Calculated results with some random noise added

Crystal & Symmetry & Case & Method & Result \\
\hline
4H-CSi & - & Ga_Si–P_C & approximate HSE06 & E_bind (energy cost of separating the pair) for Ga_Si^- + P_C^+ ⇌ (Ga_Si-P_C)^0 0.24 eV \\
wurtzite GaN & P63mc & Li on Ga's site next to interstitial H & approximate HSE06 & (0/+) donor level above the valence band -0.16 eV \\